compound  symmetry  system  method  remark  result
R-3m Sr3P2O8(01-12) on Pnma Ca2Sn(001), fit 2  -  -  ML-r2SCAN+rVV10 with HSE06 band edges  -  Ev(Sr3P2O8) - Ev(Ca2Sn) -5.58 eV
C8H8Cl4N4Pt  Cmce  -  ML-r2SCAN+rVV10  -  hole effective mass mh* 4.9 m0
a-Al17.7Si14.8Y8.6O38.9N20  -  -  ML-r2SCAN+rVV10  a learned potential made the glass  density ρ 3.52 g/cc
junction between InGaAs (In fraction 0.125) and InGaAs (In fraction 0.5) (substrate: InP(001))  -  -  ML-HSE06 + SOC  this method failed a lab check  Ec(In0.5Ga0.5As) - Ec(In0.125Ga0.875As) -0.10 eV
InSc6S3  P21/m  -  ML-DFT-r2SCAN  -  intraband plasma frequency 1.69 eV
C10H10ClN3O2S  P-1  -  ML-DFT-r2SCAN  -  predicted energy band gap 3.07 eV
single-layer antimonene/Ag(110) interface  -  -  ML-r2SCAN+rVV10 with HSE06 band edges  this method failed a lab check  Ec − EF at the interface 0.60 eV
single-layer TiS3/NbSe2 interface  -  -  ML-r2SCAN+rVV10  -  ideal work of separation (unrelaxed) 0.29 J/m²
Bi2Y5Te  Cm  -  ML-DFT-r2SCAN  -  electrical resistivity at 300 K 115 micro-ohm cm
Rh2Pt3Pd3Y8  Pmm2  -  ML-DFT-r2SCAN  -  intraband plasma frequency 3.66 eV
Li6AsS5I  P1  -  ML-DFT-r2SCAN  -  hole effective mass mh* 1.93 m0
rubidium aluminate  Fd-3m  (100)-oriented surface  ML-r2SCAN+rVV10  -  valence band maximum below the vacuum level 3.78 eV